Every entry in this file is a machine-learned estimate of what the listed functional would return, not a calculated or measured result. Some random noise has been added.

For the As_Ge substitutional defect at the plane of contact between CaSi and Ge(001) (remark: an idealized interface), ML-predicted r2SCAN gives the minimum segregation energy (interface minus semiconductor interior, at the most favourable site) as -1.1 eV.
Within ML-predicted r2SCAN, the segregation energy per dopant atom for zirconium at an interstitial site at the Si(110) face beneath a layer of CaGe (remark: an idealized interface) comes to -1.4 eV.
The segregation energy per dopant atom that ML-predicted r2SCAN assigns to interstitial chromium at the interface that Ge(110) forms with Er₃Si₅ (remark: an idealized interface) is -3.1 eV.
This section concerns Mo₃Ge (A15) on Si(110) with selenium substituting for Si at the interface (remark: an idealized interface), whose interfacial segregation energy (energy at the preferred interface site, taking the semiconductor interior as zero) in ML-predicted r2SCAN is -2.2 eV.
Note that the ML-predicted r2SCAN solute segregation energy (energy with the dopant at its preferred interface site less that with it in the semiconductor) for nickel at an interstitial site at the NbCr₂ (relaxed from COD 1524739)/Si(001) interface (remark: an idealized interface) is about -2.5 eV.
The segregation energy (minimum dopant energy over interface sites minus its energy within the semiconductor) that ML-predicted r2SCAN assigns to an interstitial cobalt atom at the interface of Si(110) with an overlayer of ErSi (remark: an idealized interface) is about -2.0 eV.
For a system consisting of Hf₅Si₃ on Ge(001) with fluorine at an interstitial site at the interface (remark: an idealized interface), the ML-predicted r2SCAN interface segregation energy is about -1.3 eV.
For the segregation energy per dopant atom of the zirconium interstitial at the Rh₂Sb/Si(001) interface (remark: an idealized interface), ML-predicted r2SCAN yields -2.5 eV.
